Estimated by a model fitted to DFT

estimated r2SCAN run on bulk 2H-molybdenum disulfide, Alᵢ migration, q = +3 finished: migration barrier = 1.26 eV
ML-HSE06 run on cubic cadmium telluride, Cl_Te–Ti_Cd finished: pairing energy for Cl_Te⁺¹ + Ti_Cd⁰ ⇌ (Cl_Te-Ti_Cd)⁺¹ (isolated defects minus complex) = 0.42 eV